According to ML-DFT-r2SCAN, a (121) slab of orthorhombic Mg9Zn3S8O4 [Ibam] (from the bulk band edges) has an ionization potential (IP) of 5.5 eV.

According to ML-DFT-r2SCAN, orthorhombic YScGaFeS6 [Pmn2_1] has a bulk modulus of 52 GPa.

According to ML-DFT-r2SCAN, a Ni3W/amorphous ZrO2 stack (remark: a learned potential made the glass; this method failed a lab check) has a metal gate effective work function of 4.3 eV.

At the ML-DFT-r2SCAN level, a dilute Al solute in Ag [P63/mmc] shows a dissolution energy from the elemental solute of -0.2 eV.

At the ML-r2SCAN+rVV10 level, melt-quenched amorphous K26Ag23S51 (remark: a learned potential made the glass) shows an elastic modulus of 26 GPa.

At the ML model of a learned potential level, amorphous Sb78Sc19Y3 oxynitride with 24% N shows a specific mass of 5.0 g/cm3.

According to an ML model of the study of adsorption in HSE06 (starting from r2SCAN's structures), a (010) slab of orthorhombic Ag3PTe2S2 [Pmn2_1] has a hydrogen adsorption energy calculated with the HSE06 hybrid functional of 0.7 eV.

At the ML-DFT-r2SCAN level, rhombohedral Zr2W3Os [R-3m] shows a formation enthalpy of -0.2 eV per atom.

According to ML-DFT-r2SCAN, WRu2Pt5 [Fmm2] has a formation enthalpy of -0.1 eV per atom.

According to ML-r2SCAN+rVV10 with HSE06 band edges, the CuZn(110)–LiCl(110) interface has an electron Schottky barrier of 4.1 eV.

According to ML-r2SCAN+rVV10, melt-quenched amorphous 66.3SiO2–20.5Ga2O3–13.3ZnO (mol%) (remark: a learned potential made the glass) has an elastic modulus of 69 GPa.

According to ML-r2SCAN+rVV10, a neutral Te vacancy in LiIn4Al3Sb6Te2 [P-4] (Te-rich) has a formation energy E_f of 2.9 eV.

According to ML-HSE06 + spin-orbit coupling, an In0.1875Al0.8125As0.8125P0.1875/Ga0.875In0.125As heterostructure on AlP(001) (remark: this method failed a lab check) has a valence band discontinuity ΔEv (positive if higher in In0.1875Al0.8125As0.8125P0.1875) of -0.6 eV.

According to ML-DFT-r2SCAN, a (011) slab of orthorhombic CaRh5Sb2 [Immm] has a workfunction of 3.6 eV.

At the ML model of the study of adsorption in HSE06+D4 (starting from r2SCAN's structures) level, a (130) slab of orthorhombic ThTa4N6 [Cmcm] shows a CO adsorption energy (HSE06+D4) of -2.0 eV.

At the ML-r2SCAN+U level, the (110) surface of K2AgCrF6 [Fm-3m] shows an ionization potential (IP) of 6.0 eV.

At the ML-DFT-r2SCAN level, cubic LaPdZnIn [F-43m] shows an estimated band-gap energy of 0.0 eV.

At the ML-DFT-r2SCAN level, a (302) slab of cubic SiP2O7 [Pa-3] shows a γ_surf of 1.1 J/m2.

At the ML-r2SCAN+rVV10 level, monoclinic KRbAcBiS4 [C2/c] shows an average electron effective mass of 0.6 m_0.

According to ML-DFT-r2SCAN, a crystalline TaVN2/amorphous ZrO2 stack, interfacial oxygen 2 nm⁻² (remark: a learned potential made the glass) has an unrelaxed interfacial separation energy per unit area of 3.6 J/m2.

According to ML-DFT-r2SCAN, cubic KZnF3 [Pm-3m] (calculated at 300 K) has a κL (isotopically pure) of 3.2 W m⁻¹ K⁻¹.

At the ML-DFT-r2SCAN level, a (11-20) slab of hexagonal ReCo3 [P6_3/mmc] shows a γ_surf of 2.8 J/m2.

According to ML-r2SCAN+rVV10 with HSE06 band edges, a MnGa(001) contact to AlGaN2(100) [wurtzite (11-20)] (remark: this method failed a lab check) has an electron Schottky barrier of 1.9 eV.

At the ML-r2SCAN+rVV10 level, the Cd(0001)/ML GaSe junction shows an unrelaxed separation energy per unit area of 0.3 J/m2.

At the ML-r2SCAN+rVV10 with HSE06 band edges level, a TaB(010) contact to CaF2(110) (remark: this method failed a lab check) shows an electron Schottky barrier of 2.2 eV.

At the ML-DFT-r2SCAN level, melt-quenched amorphous Sb30Sn11Se59 (remark: a learned potential made the glass) shows a static dielectric constant of 32.

At the ML-DFT-r2SCAN level, tetragonal Y2Zr2GaSb [I4mm] shows a formation enthalpy of -0.7 eV per atom.

According to ML-HSE06 + spin-orbit coupling, In0.5625Ga0.4375As0.6875Sb0.3125/In0.6875Al0.125Ga0.1875As on In0.6875Ga0.3125As(001) (remark: this method failed a lab check) has a conduction band discontinuity ΔEc (positive if higher in In0.6875Al0.125Ga0.1875As) of -0.1 eV.

According to ML-r2SCAN+rVV10 with HSE06 band edges, P42/mnm RuO2(110) on P-1 HfZrO4(101) [baddeleyite (-101)] (remark: this method failed a lab check) has an electron Schottky barrier of 3.3 eV.

According to ML-DFT-HSE06, a H interstitial in monoclinic Cu2TiSe3 [C2/m] (remark: further charges may be stable) has a transition level ε(+1/0) measured from the VBM of 0.6 eV.

At the ML-r2SCAN+rVV10 level, orthorhombic CuSc2O3(TeO3) [Pbcm] shows an effective mass of holes of 8 m_0.

At the ML-r2SCAN+rVV10 with HSE06 band edges level, monolayer BiOCl on NiAl(110) (remark: this method failed a lab check) shows an electron Schottky barrier of 0.0 eV.